Estimated by a model fitted to DFT

C40 NbGe2(10-11) on rhombohedral NaNO3(10-14); estimated r2SCAN+rVV10 (remark: this method failed a lab check: work of separation); interfacial work of separation: 0.64 J/m2
orthorhombic LaGaO3(100) on mullite-type Bi2Al4O9(010); estimated r2SCAN+rVV10; interfacial work of separation: 0.63 J/m2
I-4 Ti3Ge(110) on P6222 TaGe2(0001); estimated r2SCAN+rVV10; interfacial work of separation: 3.41 J/m2
cubic BaMoO3(110) on orthorhombic Sb2S3(100); estimated r2SCAN+rVV10 (remark: this method failed a lab check: work of separation); interfacial work of separation: 0.88 J/m2